Surrogate-model predictions

At the ML-predicted r2SCAN+rVV10 level, tetragonal W2B(211) on top of L12-ordered CuAu3(100) shows a work of separation of 3.7 J m⁻².

According to ML-predicted r2SCAN+rVV10, cubic PbSe(111) on top of cubic InP(111)B has a work of separation of 1 J m⁻².

According to ML-predicted r2SCAN+rVV10, Pbam Ti9Se2(010) on R-3m BaGeF6(10-10) (remark: this method failed a lab check: work of separation) has a work of separation of 0.9 J m⁻².

At the ML-predicted r2SCAN+rVV10 level, polar orthorhombic ZrO2(100) on top of tetragonal LiOH(001) shows a work of separation of 1 J m⁻².

At the ML-predicted r2SCAN+rVV10 level, orthorhombic Cu3Ge(100) on top of rhombohedral NaInSe2(11-20) (remark: this method failed a lab check: work of separation) shows a work of separation of 0.9 J m⁻².

At the ML-predicted r2SCAN+rVV10 level, cubic TiC(100) on top of defect chalcopyrite ZnIn2Te4(001) (remark: this method failed a lab check: work of separation) shows a work of separation of 0.9 J m⁻².